monoclinic GdAgAs₂H₂ClO₈ (C2, no. 5) by ML-DFT-r2SCAN -> lattice contribution to the thermal conductivity at room temperature (directional average, single isotope per element, r2SCAN + BTE) 1.2 W/m·K